Estimates from a network trained on simulations for real and hypothetical materials:

Calculations on Sr3B2O6 (space group R-3c) with ML-r²SCAN yield an incompressibility of 79 GPa.
With ML-r²SCAN, we obtain for Ba9Na3Sn2O7 (barium sodium tin oxide) (space group P2/c) an incompressibility of 38 GPa.